According to ML-DFT-r2SCAN, HfTi3Se (space group Pnma) has a lowest principal unscreened plasma frequency of 1.6 eV.

According to ML-DFT-r2SCAN, orthorhombic CaCo$_{3}$In$_{3}$MgTa$_{2}$ (space group Pnma) has a lowest principal unscreened plasma frequency of 1.3 eV.

According to ML-DFT-r2SCAN, CaCo4Ga3 (space group R3) has a lowest principal unscreened plasma frequency of 2.0 eV.

At the ML-DFT-r2SCAN level, tetragonal AuHf$_{5}$Ru$_{4}$ (space group P4/mmm) shows a lowest principal unscreened plasma frequency of 3.0 eV.

According to ML-DFT-r2SCAN, tetragonal Pt$_{2}$ScZr (space group P4mm) has a lowest principal unscreened plasma frequency of 4.2 eV.

At the ML-r²SCAN+rVV10 level, Ba4La6Sb2N5 (space group I4/mmm) shows a lowest principal unscreened plasma frequency of 0.5 eV.

According to ML-DFT-r2SCAN, Y5Sn4 (space group P63/mcm) has a lowest principal unscreened plasma frequency of 1.5 eV.

According to ML-DFT-r2SCAN, tetragonal La$_{2}$PdV (space group P4/mmm) has a lowest principal unscreened plasma frequency of 2.5 eV.

According to ML-DFT-r2SCAN, Ba2AgGa10 (space group I4/mmm) has a lowest principal unscreened plasma frequency of 2.5 eV.

At the ML-DFT-r2SCAN level, rhombohedral Ru$_{4}$Sc$_{3}$W (space group R$\bar{3}$m) shows a lowest principal unscreened plasma frequency of 4.5 eV.

According to ML-DFT-r2SCAN, monoclinic Ge$_{4}$NiPt$_{3}$ (space group Pm) has a lowest principal unscreened plasma frequency of 3.9 eV.

At the ML-DFT-r2SCAN level, orthorhombic La$_{3}$Pt$_{2}$Zn$_{3}$ (space group Cmcm) shows a lowest principal unscreened plasma frequency of 2.4 eV.

According to ML-DFT-r2SCAN, SrMg2Ag2Al2 (space group R-3m) has a lowest principal unscreened plasma frequency of 4.1 eV.

At the ML-DFT-r2SCAN level, hexagonal MgPd$_{3}$Y$_{2}$ (space group P6$_{3}$/mmc) shows a lowest principal unscreened plasma frequency of 3.3 eV.

At the ML-DFT-r2SCAN level, CoNi4Pt5 (space group P4/mmm) shows a lowest principal unscreened plasma frequency of 5.8 eV.

At the ML-DFT-r2SCAN level, orthorhombic Ba$_{2}$Ga$_{2}$In$_{11}$Zn$_{2}$ (space group Fmmm) shows a lowest principal unscreened plasma frequency of 4.4 eV.

According to ML-DFT-r2SCAN, Y2La5B4 (space group Fmmm) has a lowest principal unscreened plasma frequency of 1.8 eV.

According to ML-DFT-r2SCAN, orthorhombic HfNi$_{2}$Th (space group Cmcm) has a lowest principal unscreened plasma frequency of 3.1 eV.

At the ML-DFT-r2SCAN level, orthorhombic BiMgPt (space group Cmce) shows a lowest principal unscreened plasma frequency of 3.1 eV.

At the ML-DFT-r2SCAN level, orthorhombic AlFeHfRu (space group Pbam) shows a lowest principal unscreened plasma frequency of 2.1 eV.

At the ML-r²SCAN+rVV10 level, hexagonal As$_{3}$HY$_{4}$ (space group P6$_{3}$/mmc) shows a lowest principal unscreened plasma frequency of 1.9 eV.

According to ML-DFT-r2SCAN, cubic La$_{4}$MgRh (space group F$\bar{4}$3m) has a lowest principal unscreened plasma frequency of 1.5 eV.

At the ML-DFT-r2SCAN level, orthorhombic AgAu$_{6}$PtSr$_{2}$ (space group Pmc2$_{1}$) shows a lowest principal unscreened plasma frequency of 3.2 eV.

According to ML-DFT-r2SCAN, cubic CoGa$_{2}$V (space group Fm$\bar{3}$m) has a lowest principal unscreened plasma frequency of 4.1 eV.

At the ML-r²SCAN+rVV10 level, rhombohedral CaLa$_{3}$Se$_{8}$Sr$_{3}$ (space group R$\bar{3}$m) shows a lowest principal unscreened plasma frequency of 2.2 eV.

At the ML-DFT-r2SCAN level, orthorhombic Au$_{4}$CaSi (space group Cmcm) shows a lowest principal unscreened plasma frequency of 4.0 eV.

According to ML-DFT-r2SCAN, monoclinic InMgMn$_{2}$SnTa (space group P2/c) has a lowest principal unscreened plasma frequency of 1.7 eV.

According to ML-DFT-r2SCAN, tetragonal Co$_{2}$Hf$_{3}$Sn (space group P4/mmm) has a lowest principal unscreened plasma frequency of 2.3 eV.

According to ML-DFT-r2SCAN, monoclinic BaP$_{4}$Sr$_{7}$Zn$_{20}$ (space group Pm) has a lowest principal unscreened plasma frequency of 1.3 eV.

At the ML-DFT-r2SCAN level, HfPdAg (space group P4/nmm) shows a lowest principal unscreened plasma frequency of 3.6 eV.

At the ML-DFT-r2SCAN level, tetragonal Ge$_{3}$Rh$_{4}$TiZr$_{2}$ (space group P$\bar{4}$m2) shows a lowest principal unscreened plasma frequency of 2.0 eV.

At the ML-DFT-r2SCAN level, orthorhombic GePt$_{4}$Sm$_{4}$Sn$_{3}$ (space group Pmm2) shows a lowest principal unscreened plasma frequency of 2.0 eV.